Neural-network predictions for materials that may not exist (not calculations):

ML-r2SCAN+rVV10 predicts that Mg3In2S6 (space group R3) (at 300 K) has a heat-capacity-weighted anharmonic linewidth (% of frequency) of 1.2.
ML-r²SCAN predicts that ScNiCu2 (space group I-4m2) has a bandwidth of hyperbolic dispersion of 0.00 eV.
ML-r2SCAN+rVV10 gives amorphous Sr78La11Zr11 oxide (remark: a learned potential made the glass) an average distance between bonded atoms of 2.46 Å.
ML-r²SCAN gives monoclinic Ta44TiB90 (space group C2/m) a N(EF) of 0.27 per eV per atom.
ML-r²SCAN predicts that the neutral Eu vacancy (V(Eu)) in orthorhombic Eu2Fe2S3O3 (space group Imma) (Eu-rich growth conditions) has a change in total magnetic moment of -4.6 μB.
ML-r2SCAN+rVV10 predicts that glassy Si0.69Hf0.28Ti0.03Ox (remark: a learned potential made the glass) has an average distance between bonded atoms of 1.78 Å.
ML-r2SCAN + spin-orbit coupling predicts that tetragonal NaSc2Bi3O12 (space group P-42_1m) has a spin-splitting coefficient αVB of 0.047 eV Å.
ML-r²SCAN gives tetragonal HfNiGa2 (space group P4mm) a N(EF) of 0.41 per eV per atom.